Q: What does ML-r²SCAN and HSE06 give for RaNiP2O7 in P-1?
A: The electronic polarisability is 13.5 Å³ per formula unit.

Q: What does ML-r²SCAN give for Pb3Mg3(TeO6)(NbO4)2 in P321?
A: The electronic polarisability is 41.5 Å³ per formula unit.

Q: What does ML-r²SCAN give for Ba2NdInO6 in C2/m?
A: The electronic polarisability is 20.4 Å³ per formula unit.

Q: What does ML-r²SCAN give for HgBeTe2 in I-42d?
A: The electronic polarisability is 19.4 Å³ per formula unit.

Q: What does ML-r²SCAN+U and HSE06 give for KPdF4 in P21/c?
A: The electronic polarisability is 8.4 Å³ per formula unit.

Task: estimate the ML-HSE06 result for NiMg3O4 in Cmmm.
Answer: electronic polarisability 7.9 Å³ per formula unit

Task: estimate the ML-r²SCAN result for BaHoAlO4 in C2.
Answer: electronic polarisability 11.0 Å³ per formula unit

Task: estimate the ML-r²SCAN result for Pb3Mg3(SeO6)(PO4)2 in P63.
Answer: electronic polarisability 32.7 Å³ per formula unit

Task: estimate the ML-r²SCAN and HSE06 result for NaAuF5 in P-1.
Answer: electronic polarisability 8.5 Å³ per formula unit

Q: What does ML-r²SCAN and r²SCAN+rVV10 give for Pb2In3PaSe6 in C2/m?
A: The electronic polarisability is 64.0 Å³ per formula unit.

Task: estimate the ML-r²SCAN and r²SCAN+rVV10 result for Sr2Mg4Al2PoTe8 in P1.
Answer: electronic polarisability 76 Å³ per formula unit

Q: What does ML-r²SCAN+rVV10 and HSE06 give for Sr3V(BO3)3 in R-3?
A: The electronic polarisability is 18.6 Å³ per formula unit.

Q: What does ML-HSE06 give for SrPtF6 in R-3?
A: The electronic polarisability is 8.9 Å³ per formula unit.

Task: estimate the ML-HSE06 result for NaHo2OsO6 in P-1.
Answer: electronic polarisability 15.6 Å³ per formula unit

Task: estimate the ML-HSE06 result for Y2NbGaO6 in I-4.
Answer: electronic polarisability 16.8 Å³ per formula unit

Q: What does ML-r²SCAN give for KY3O4F2 in P-3m1?
A: The electronic polarisability is 14.6 Å³ per formula unit.